Values estimated by a neural network for known or invented materials:

ML-DFT-r2SCAN run on Y2NiIr (Amm2, orthorhombic) finished: bandwidth of hyperbolic dispersion = 0.000 eV
ML-DFT-r2SCAN run on PdAu6Zn2 (Immm) finished: bandwidth of hyperbolic dispersion = 0.000 eV
ML-DFT-r2SCAN run on ScNb2Al (P4/mmm, tetragonal) finished: bandwidth of hyperbolic dispersion = 0.000 eV
ML-r2SCAN+rVV10 run on CsSc3Zr4N8 (P2/m, monoclinic) finished: bandwidth of hyperbolic dispersion = 0.163 eV
ML-DFT-r2SCAN run on RuIr5Ga4 (I-42d, tetragonal) finished: bandwidth of hyperbolic dispersion = 0.000 eV
ML-DFT-r2SCAN run on Y3Ti3Ag2 (P-62m, hexagonal) finished: bandwidth of hyperbolic dispersion = 0.000 eV
ML-DFT-r2SCAN run on Au2Pr2Ge3 (Cmcm, orthorhombic) finished: bandwidth of hyperbolic dispersion = 0.000 eV
ML-DFT-r2SCAN run on CaGa2AgSn (P-4m2, tetragonal) finished: bandwidth of hyperbolic dispersion = 0.157 eV
ML-DFT-r2SCAN run on Hf7Nb4CoPd20 (P-3m1, trigonal) finished: bandwidth of hyperbolic dispersion = 0.000 eV
ML-DFT-r2SCAN run on Sc7Al7GaSi14Ge2W (Cmcm, orthorhombic) finished: bandwidth of hyperbolic dispersion = 0.000 eV
ML-DFT-r2SCAN run on AgPdGa (P-62m, hexagonal) finished: bandwidth of hyperbolic dispersion = 0.000 eV
ML-r2SCAN+rVV10 run on La3SeS2 (Immm, orthorhombic) finished: bandwidth of hyperbolic dispersion = 0.000 eV
ML-DFT-r2SCAN run on Sc2NiGa (P4/mmm, tetragonal) finished: bandwidth of hyperbolic dispersion = 0.000 eV
ML-DFT-r2SCAN run on Ca2Pt3AuGe4 (P-4m2) finished: bandwidth of hyperbolic dispersion = 0.000 eV
ML-DFT-r2SCAN run on Al3RhIr2 (P4/mmm, tetragonal) finished: bandwidth of hyperbolic dispersion = 0.000 eV
ML-DFT-r2SCAN run on Rh6Sn5Bi (P-6) finished: bandwidth of hyperbolic dispersion = 0.000 eV
ML-DFT-r2SCAN run on Mg5GaCuNi7 (P6/mmm, hexagonal) finished: bandwidth of hyperbolic dispersion = 0.000 eV
ML-DFT-r2SCAN run on AuZn11Sn (C2/m, monoclinic) finished: bandwidth of hyperbolic dispersion = 0.000 eV
ML-DFT-r2SCAN run on Li10Al4GaRh4Au (P4/mbm, tetragonal) finished: bandwidth of hyperbolic dispersion = 0.000 eV
ML-r2SCAN+rVV10 run on Y4Li3Sb8 (I-42m) finished: bandwidth of hyperbolic dispersion = 0.313 eV
ML-DFT-r2SCAN run on Mg9ScZn6Pd4Au (Pm, monoclinic) finished: bandwidth of hyperbolic dispersion = 0.000 eV
ML-DFT-r2SCAN run on Bi4SnAs3 (Pm, monoclinic) finished: bandwidth of hyperbolic dispersion = 0.001 eV
ML-DFT-r2SCAN run on MgCuGa6 (Pnma, orthorhombic) finished: bandwidth of hyperbolic dispersion = 0.000 eV
ML-DFT-r2SCAN run on Mg3Os (I4/mcm, tetragonal) finished: bandwidth of hyperbolic dispersion = 0.000 eV